Surrogate-model predictions

hexagonal LiPd(10-10)/cubic BaMoO3(100) by ML-r²SCAN+rVV10 → interfacial work of separation 2.06 J m-2